## In₀.₈₁₂₅Ga₀.₁₈₇₅As₀.₆₂₅Sb₀.₃₇₅/InGaSb (In content 12.5%) heterostructure on a (110) InAs substrate
ML-HSE06 with spin–orbit coupling results
remark: this method failed a lab check
band offset CBM(In₀.₁₂₅Ga₀.₈₇₅Sb) − CBM(In₀.₈₁₂₅Ga₀.₁₈₇₅As₀.₆₂₅Sb₀.₃₇₅): 0.66 eV

## crystalline Mo3TiN4 on amorphous ZrO2
ML-r2SCAN results
remark: a learned potential made the glass; this method failed a lab check
effective metal work function: 3.80 eV

## Dy₄SeSO₂F₄ in No. 44
ML-HSE06 results
remark: 4f levels left out
estimated electronic band gap: 3.47 eV

## Sn₁₁BaO₂₀ in No. 2
ML-r²SCAN+U results
electron band mass: 0.84 m0

## Al₄ZnY in No. 63
ML-r2SCAN results
incompressibility: 82 GPa

## Li4Mn3Fe3Nb2O16 in P1
ML-r²SCAN+U results
modulus of rigidity: 63 GPa

## CaGe₂B₂O₈ in No. 2
ML-r²SCAN+rVV10 results
enthalpy of formation: -2.42 eV atom⁻¹

## Sb-doped Cu at 400 K
ML-r2SCAN results
Gibbs free energy of grain boundary segregation: -0.75 eV

## Zn₄SeS₃(001) slab in No. 2
ML-r²SCAN+rVV10 results
E_vac − E_VBM: 6.15 eV

## Si₂CN₄(100) [Aea2]/Ag₂SeO₄(011) [Fddd] heterojunction
ML-r²SCAN+rVV10 with HSE06 band edges results
band offset VBM(Si₂CN₄) − VBM(Ag₂SeO₄): 0.10 eV

## MgBr₂·4H₂O in No. 60
ML-r²SCAN+rVV10 results
electron band mass: 0.40 m0

## Pd₂Y₅(11-1) slab in No. 15
ML-r2SCAN results
surface energy γ: 1.13 J/m^2

## Sn₂Zn₃Cs₂Te₈ in No. 2
ML-r²SCAN+rVV10 results
electron band mass: 0.60 m0

## AlLi₅Te₄ in No. 59
ML-HSE06 results
estimated electronic band gap: 3.04 eV

## HfSi₃Ag₄O₁₀ in No. 60
ML-r2SCAN results
incompressibility: 100 GPa

## RbK2InAs2 in Ibam, temperature: 300
ML-r²SCAN+rVV10 results
average lattice thermal conductivity κL at room temperature without isotope scattering (Boltzmann transport equation, r2SCAN): 0.85 W/m-K

## Ga₂PAu₃Se₆O in No. 8
ML-HSEsol results
estimated electronic band gap: 1.36 eV

## Hf7TaN8 in R-3m
ML-r2SCAN results
enthalpy of formation: -1.79 eV atom⁻¹

## LaPd₅/Si(111) contact
ML-r²SCAN with HSE06 band edges results
remark: this method failed a lab check
barrier height ΦBn: 0.61 eV

## Co-Fe-N-H glass (23 at.% Fe, 21 at.% N and 14 at.% H, balance Co, 2.419 g/cc)
ML-r²SCAN+rVV10 results
remark: a learned potential made the glass
formation energy E_f: 0.21 eV atom⁻¹

## amorphous Si65Y23Sc12 oxide
ML-r²SCAN+rVV10 results
remark: a learned potential made the glass
formation energy E_f: -3.26 eV atom⁻¹

## WTi₃La₄C₈(01-12) slab in No. 166
an ML model of the study of adsorption in HSE06+D4 (starting from r²SCAN+rVV10's structures) results
ΔE_ads of O (HSE06-D4): -1.96 eV

## Sc3InS6 in C2, temperature: 300
ML-r2SCAN results
average lattice thermal conductivity κL at room temperature without isotope scattering (Boltzmann transport equation, r2SCAN): 2.29 W/m-K

## Zr-N-Nb-Cu glass (20 at.% N, 19 at.% Nb and 13 at.% Cu, balance Zr)
ML-r2SCAN results
remark: a learned potential made the glass; the modulus is about 15% above a fully relaxed glass's
E-modulus: 119 GPa

## Fm-3m Ca(100) on F-43m BN(111)B, fit 2
ML-r²SCAN+rVV10 with HSE06 band edges results
remark: this method failed a lab check
barrier height ΦBn: 3.16 eV

## Bi6IrO12 in R-3, (11-20) surface, from the bulk band edges
ML-HSE06 results
E_vac − E_VBM: 5.12 eV

## VCu7 in Fm-3m, Cu and V on each other's sites, charge: 0
ML-r2SCAN results
swap energy ΔE_swap for two nearby atoms: -0.06 eV

## P₂Te₃ in No. 14
ML-r²SCAN+rVV10 results
incompressibility: 18.6 GPa

## Mo₂Sc₄CaN₁₂ in No. 74
ML-r2SCAN results
electron band mass: 1.46 m0

## Mo₃Os/InGaAs₂(001) contact
ML-r2SCAN results
interface energy E_int: 1.26 J/m^2

## TaB/InGaAs₂(001) contact
ML-r2SCAN results
interface energy E_int: 1.89 J/m^2

## Tl₂I(0001) slab in No. 194
ML-r²SCAN+rVV10 results
surface energy γ: 0.25 J/m^2